Estimated by a model fitted to DFT

crystal	space group	case	theory	remark	result
3C-SiC	-	one Cl atom in place of a host C atom immediately neighbouring one Cl atom in place of a host C atom	ML-predicted HSE06	shallow levels aren't counted	+3/+2 level, VBM-referenced 1.26 eV
polar orthorhombic HfO2	Pca21	Lu-on-Hf substitution and an interstitial Co atom on neighbouring sites	ML-estimated HSE06	shallow levels aren't counted	thermodynamic charge transition level (-3/-4) from the valence band 5.97 eV
C	Fd-3m	Cu_i interstitial paired with an extra, interstitial Fe atom	ML-predicted HSE06	shallow levels aren't counted	+1/0 ionization level above the VBM 3.21 eV
α-Al2O3	-	Se occupying one O site next to Ti on the Al sublattice	ML-estimated HSE06	shallow levels aren't counted	ε(0/-1) − E_V 6.11 eV
β-Ga2O3	C2/m	nearest-neighbour pair of Mg at a site normally held by Ga and Re at a site normally held by Ga	surrogate HSE06	shallow levels aren't counted	ε(+1/0) above the valence band maximum 2.9 eV
wurtzite GaN	P63mc	interstitial N next to interstitial vanadium (V, which isn't a vacancy)	estimated DFT-HSE06	shallow levels aren't counted	(2+/+) double donor level above the valence band 2.13 eV
monoclinic ZrO2	P21/c	Zr vacancy and Te on the O sublattice on neighbouring sites	ML-estimated HSE06	shallow levels aren't counted	transition level above valence band (+2/0) 2.19 eV
cubic BN	-	C_i-Na_i complex	ML-estimated HSE06	shallow levels aren't counted	location of ε(+3/+2) above the valence band edge 0.06 eV